## Nb4TeRu5 in No. 12
ML-r2SCAN meta-GGA results
bare plasma frequency ωpl: 2.86 eV

## Zn3Ca2Si in No. 69
ML-r2SCAN meta-GGA results
bare plasma frequency ωpl: 3.60 eV

## Ga2V in No. 129
ML-r2SCAN, from the Fermi surface results
⟨ħω_p⟩: 3.39 eV

## Ag12Ga3Al7Ta7 in No. 119
ML-r2SCAN meta-GGA results
bare plasma frequency ωpl: 2.61 eV

## FeRh2Si in No. 123
ML-r2SCAN meta-GGA results
bare plasma frequency ωpl: 4.18 eV

## Rh3Ir3YLa in No. 221
ML-r2SCAN meta-GGA results
plasma energy ħω_p (r2SCAN): 5.58 eV

## Ag14AlLu in Amm2
ML-r2SCAN meta-GGA results
bare plasma frequency ωpl: 5.49 eV

## Rh3Bi2InSe2 in No. 1
ML-r2SCAN meta-GGA results
bare plasma frequency ωpl: 1.39 eV

## IrCu2TiCa2O8 in No. 127
ML-r2SCAN+U results
bare plasma frequency ωpl: 1.42 eV

## AlSr2BaO in No. 123
ML-r2SCAN+rVV10 results
bare plasma frequency ωpl: 2.09 eV

## Re2Cu3Ta6Y3La3 in No. 99
ML-r2SCAN meta-GGA results
bare plasma frequency ωpl: 3.13 eV

## Sn5Ni5Zr4Sc in No. 160
ML-r2SCAN meta-GGA results
bare plasma frequency ωpl: 1.86 eV

## Bi2SnHg2Ca in No. 26
ML-r2SCAN+rVV10 results
bare plasma frequency ωpl: 2.52 eV

## GaZn5Ca6 in No. 65
ML-r2SCAN meta-GGA results
bare plasma frequency ωpl: 4.94 eV

## Nb2CoS4 in No. 58
ML-r2SCAN meta-GGA results
bare plasma frequency ωpl: 1.14 eV

## Pt2FeMo in No. 51
ML-r2SCAN meta-GGA results
bare plasma frequency ωpl: 3.80 eV